barium hafnium copper telluride (Ba14HfCu7Te22) in P-1, no. 2 / ML-DFT (r2SCAN) / plasma energy ħω_p 0.82 eV
amorphous SiO2/HfO2 stack with an oxide layer whose cations are 50% aluminum and 50% phosphorus / ML-DFT (r2SCAN) (remark: a learned potential made the glass; this method failed a lab check; the HfO2 is largely crystalline) / Vt shift -0.103 V
Nb4N5(100) on NaScO2(10-14), lattice match 2 / ML-r²SCAN+rVV10 with HSE06 band edges (remark: this method failed a lab check) / n-type SBH 1.86 eV
K2Sb4S7 in C2/c, no. 15, neutral V_S, S-rich chemical potentials / ML-r²SCAN+rVV10 / formation energy E_f 1.36 eV
Cu3Au(111)/single-layer WSSe (Se side down) / ML-r²SCAN+rVV10 / energy per unit area to separate the interface into unrelaxed slabs 0.65 J/m^2
manganese scandium titanium oxide (MnScTiO5) in P2_1, no. 4, (100)-oriented surface, from the bulk band edges / ML-DFT (r2SCAN) / valence band maximum below the vacuum level 5.63 eV
(V,Y)Ox-inserted amorphous SiO2/HfO2 at a cation dose of 3.6×10¹⁴ cm⁻² (50% V, 50% Y) / ML-DFT (r2SCAN) (remark: a learned potential made the glass; this method failed a lab check; the HfO2 is largely crystalline) / Vt shift -0.237 V
lithium selenide (LiSe2) in Pnnm, no. 58, (010)-oriented surface / ML-RPBE / energy of carbon adsorption with the revised Perdew–Burke–Ernzerhof (RPBE) functional 4.28 eV